A fitted model's guesses for materials that may not exist (not simulated directly):

Formula  Theory  Interface energy E_int [J m-2]
V3Ir on ZnSe(001)  ML-r2SCAN meta-GGA  1.48
TiCr2 on top of InP(001)  ML-r2SCAN meta-GGA  -0.15